Q: What does ML-r2SCAN give for the Al3Os/a-HfO2 interface, with 4.5 interfacial O atoms per nm² (remark: a learned potential made the glass; this method failed a lab check)?
A: The effective gate work function φm,eff is 3.66 eV.

Q: What does ML-r2SCAN+rVV10 with HSE06 band edges give for the Hf-terminated strontium hafnate (101)–iron(110) interface?
A: The electron Schottky barrier is 2.41 eV.